# ML estimates for materials that may not exist (not calculations)

amorphous Sb80Zn12Ge8 oxide by ML-r²SCAN+rVV10 (remark: a learned potential made the glass) → average cation coordination number 5.1
amorphous Zr36Ti27Al20Sr17 oxide by ML-r²SCAN+rVV10 (remark: a learned potential made the glass) → average cation coordination number 5.9
amorphous Hf52Y28Al20 oxide by ML-r²SCAN+rVV10 (remark: a learned potential made the glass) → average cation coordination number 6.1
amorphous In0.93Si0.04Ga0.03Ox by ML-r²SCAN+rVV10 (remark: a learned potential made the glass) → average cation coordination number 5.5